Estimated by a model fitted to DFT

orthorhombic Ag3Sn(100)/cubic Cs2GeF6(111) interface; ML-estimated r2SCAN+rVV10 (remark: this method failed a lab check: work of separation); work of separation 0.26 J/m²
cubic V3Sn(100)/rhombohedral Ni3S2(10-11) interface; ML-estimated r2SCAN+rVV10; work of separation 2.96 J/m²
Cr(110) on SrO(110) (rock salt structure); ML-estimated r2SCAN+rVV10 (remark: this method failed a lab check: a work of adhesion's change between two substrates); work of separation 1.8 J/m²
P21/c MoO2(10-1) on I4/mcm Ta2Ni(110); ML-estimated r2SCAN+rVV10; work of separation 4.05 J/m²
α-V3S(101)/orthorhombic BaI2(101) interface; ML-estimated r2SCAN+rVV10 (remark: this method failed a lab check: work of separation); work of separation 0.64 J/m²
cubic LaMg(100)/rhombohedral Ba3Nb2O8(01-12) interface; ML-estimated r2SCAN+rVV10 (remark: this method failed a lab check: work of separation); work of separation 0.96 J/m²
B2 TbMg(100)/trigonal CaCd2P2(0001) interface; ML-estimated r2SCAN+rVV10 (remark: this method failed a lab check: work of separation); work of separation 2.06 J/m²
rhombohedral NiS(11-20)/rock-salt ThP(100) interface; ML-estimated r2SCAN+rVV10; work of separation 1.88 J/m²
bcc Na(100)/cubic KCl(100) interface; ML-estimated r2SCAN+rVV10 (remark: this method failed a lab check: work of separation); work of separation 0.11 J/m²
bcc Mo(110)/α-V3S(110) interface; ML-estimated r2SCAN+rVV10; work of separation 4.07 J/m²
P-31m Li2ZrF6(10-10) on Pnma Sr2Sn(001); ML-estimated r2SCAN+rVV10; work of separation 0.34 J/m²
rhombohedral Ba3W2O9(11-20)/orthorhombic AlTaO4(001) interface; ML-estimated r2SCAN+rVV10; work of separation 0.64 J/m²